Surrogate-model predictions.

| Compound | Space group | Case | Theory | Result |
|---|---|---|---|---|
| Y₅S₇ | No. 12 | - | ML-r²SCAN | longitudinal sound speed 5.81 km/s |
| Ca₂Fe₂Si₃Rh₉C₃ | No. 71 | - | ML-r²SCAN | size of the spin polarisation at Fermi level 0.2 % |
| Sr₄TeO₇ | No. 216 | 300 K | ML-r²SCAN | lattice thermal conductivity 3.01 W/(m K) |
| TaFe₃Rh₄ | No. 123 | - | ML-r²SCAN | elastic constant (C44) 112.7 GPa |
| Au₈Ga | No. 139 | - | ML-r²SCAN | resistivity times mean free path along worst axis 11.1 ×10⁻¹⁶ Ω m² |
| Sr₂HgS₂At₂ | No. 12 | - | ML-r2SCAN+rVV10 | distance to the next valence band 0.060 eV |
| V2FeGeW5 | C2/m | - | ML-r²SCAN | rms Fermi velocity 2.79 ×10⁵ m/s |
| ZrMoZn₄ | No. 216 | - | ML-r²SCAN | transverse sound speed 3.21 km/s |
| BaCuZn₄ | No. 191 | - | ML-r²SCAN | Poisson ratio 0.337 |
| Cr₂S₃ | No. 62 | - | ML-r2SCAN shifted to the HSE06 gap | refractive index at 589 nm (along c) 4.07 |
| Y3VN4 | P31m | - | ML-r²SCAN | highest phonon frequency 659 cm-1 |
| Ca2PtZn3Al4 | P-4m2 | - | ML-r²SCAN | reflectance (dip in reflectance) 49.9 % |